Surrogate-model predictions for known or invented materials.

| formula | space group | case | theory | remark | result |
|---|---|---|---|---|---|
| monoclinic Ga2O3(100)/perovskite CaSnO3(010) interface | - | - | ML-r²SCAN+rVV10 | this method failed a lab check | ideal work of separation (W_sep) 2.11 J m-2 |
| CaPt3Si2 | Pnma | (101) surface | ML-RPBE | - | E_ads(H) from RPBE -0.33 eV |
| orthorhombic Sr2TiN | Cmcm | neutral N vacancy (V_N), N-rich chemical potentials | ML-DFT-r2SCAN | - | E_f 3.62 eV |
| glassy Si0.85Sc0.15O1.5N0.29 | - | - | ML-r²SCAN+rVV10 | a learned potential made the glass | formation energy per atom -2.72 eV atom⁻¹ |
| Bi3Y/a-HfO2 | - | - | ML-DFT-r2SCAN | a learned potential made the glass; this method failed a lab check | effective work function 3.68 eV |
| monoclinic HPbIClF | P2_1/m | - | ML-DFT-HSE06 | - | ε∞ 4.32 |
| glassy Ca42N29C19H10 (2.429 g/cm3) | - | - | ML-DFT-r2SCAN | a learned potential made the glass | εs 14.0 |
| KTaWO6 | Ima2 | Zr on W's site | ML-r²SCAN with HSE06 band edges | further charges may be stable | (+/0) level relative to the valence band maximum 1.35 eV |
| Ge(100) contacted by Ni3Sn4 | - | - | ML-DFT-r2SCAN | - | γ_int 0.81 J m-2 |
| C10H22O4 | P21/c | - | ML-r²SCAN+rVV10 | - | rigidity modulus 7.1 GPa |
| trigonal Ca3Co2Ru(0001) slab | P-3m1 | - | ML-DFT-r2SCAN | - | vacuum work function 2.73 eV |
| PrDy3Si4 | P21/m | - | ML-DFT-r2SCAN | 4f levels left out | estimated bandgap energy 0.00 eV |
| tetragonal Sc3Ag2Zn2(001) slab | I4mm | - | ML-DFT-r2SCAN | - | surface energy σ 1.37 J m-2 |
| rhombohedral Na2CdGe5Te3Se8 | R-3m | - | ML-r²SCANh | - | ε∞ 9.6 |
| Ga3Al/a-Al2O3 | - | - | ML-DFT-r2SCAN | a learned potential made the glass; this method failed a lab check | effective work function 3.85 eV |
| rhombohedral Bi2Sn3S6(0001) slab | R-3m | - | an ML model of the study of adsorption in HSE06+D4 (starting from r²SCAN+rVV10's structures) | - | energy of adsorption of hydrogen from D4-corrected HSE06 0.94 eV |
| cubic VRuAs | F-43m | Ge substitutional on As (Ge_As) | ML-r²SCAN with HSE06 band edges | further charges may be stable | (0/−) level relative to the valence band maximum 0.00 eV |
| tetragonal BiZnO2F(001) slab | P4mm | - | ML-r²SCAN+rVV10 | - | surface energy σ 0.66 J m-2 |
| monoclinic CuZn7O8 | Cm | - | ML-DFT-r2SCAN | without LO-TO splitting | highest phonon wavenumber at q = 0 (without LO–TO splitting) 569 1/cm |
| BaCo2O4 | I41/a | - | ML-r²SCAN+D4 | - | K0 112 GPa |
| triclinic RbNaSiS3 | P-1 | S vacancy (V_S), under the most favorable growth conditions for the defect | ML-r²SCAN with HSE06 band edges | further charges may be stable | formation energy (EF = Eg/2) 1.27 eV |
| Y7AlTe12 | Imm2 | - | ML-r²SCAN and r²SCAN+rVV10 | - | static εr 14.7 |
| cubic YbHg(110)/C-type Dy2O3(110) interface | - | - | ML-r²SCAN+rVV10 | this method failed a lab check | ideal work of separation (W_sep) 1.65 J m-2 |
| crystalline V3Tc/a-HfO2, with 7 interfacial O atoms per nm² | - | - | ML-DFT-r2SCAN | a learned potential made the glass | unrelaxed work of adhesion 3.28 J m-2 |